crystal & symmetry & theory & remark & highest Γ-point phonon frequency [cm⁻¹] \\
\hline
C15H14N2O2 & Pc & ML-r2SCAN & without LO-TO splitting & 3199 \\
LaSc6NbO13 & P-1 & ML-HSE06 & without LO-TO splitting & 769 \\
Na2PdSe2 & Cmc21 & ML-r2SCAN+rVV10 & without LO-TO splitting & 247 \\
BiGa2TaO8 & Cmmm & ML-r2SCAN & without LO-TO splitting & 805 \\
In2Te5 (diindium pentatelluride) & Cc & ML-r2SCAN+rVV10 & without LO-TO splitting & 200 \\
KCrAs2O7 & Pmm2 & ML-r2SCAN+U & without LO-TO splitting & 975 \\
Sc3MnGa3O10 & P21 & ML-r2SCAN & without LO-TO splitting & 708 \\
Rb2SrPuO6 & Fm-3m & ML-r2SCAN & without LO-TO splitting & 739 \\
SrAcGaTiO6 & F-43m & ML-r2SCANh & without LO-TO splitting & 796 \\
HfBe4ZnInPt3 & P21/c & ML-r2SCAN & without LO-TO splitting & 563 \\
Mg38TeSe31S6 & P-6 & ML-r2SCAN & without LO-TO splitting & 362 \\
Ba2LaVN4 & Pmn21 & ML-r2SCAN & without LO-TO splitting & 796 \\
Fr2TiAs2 & Ibam & ML-r2SCAN+rVV10 & without LO-TO splitting & 331 \\
Ba3CaCu4P4 & R3 & ML-r2SCAN & without LO-TO splitting & 294 \\
Co4Si2Rh & Cm & ML-r2SCAN & without LO-TO splitting & 389 \\
SrGeS2 & Pmc21 & ML-r2SCAN & without LO-TO splitting & 362 \\
K4Li3Tl2Ga3F18 & P-3m1 & ML-r2SCAN & without LO-TO splitting & 592 \\
Na5Zn3V4O12 & C2/m & ML-r2SCAN+U & without LO-TO splitting & 649 \\
Li4TlBiO6 & P2/c & ML-r2SCANh & without LO-TO splitting & 619 \\
CrO2(PO3)2 & P21/c & ML-r2SCAN+rVV10 & without LO-TO splitting & 1279 \\
Ac2MgO4 & Fddd & ML-r2SCANh & without LO-TO splitting & 644 \\
Y6Ge6W3O25 & Pna21 & ML-r2SCAN & without LO-TO splitting & 865 \\
Np2Fe11Ni2O28 & P-1 & ML-r2SCAN+U & without LO-TO splitting & 718 \\
GdInN2 & P-1 & ML-r2SCAN & without LO-TO splitting & 620 \\